Estimated by a model fitted to DFT

When the lithium–vacancy complex (Li_i–V_N) in hexagonal GaN is calculated with ML-predicted DFT-HSE06, the complex binding energy (V_N⁻¹ + Li_i⁺¹ -> (V_N–Li_i)⁰, > 0 is attractive) is 1.29 eV.
When the fluorine–sulfur complex (F_i–S_O) in quartz (SiO2) (P3221) is calculated with ML-predicted DFT-HSE06, the complex binding energy (S_O⁰ + F_i⁰ -> (S_O–F_i)⁰, > 0 is attractive) is 1.96 eV.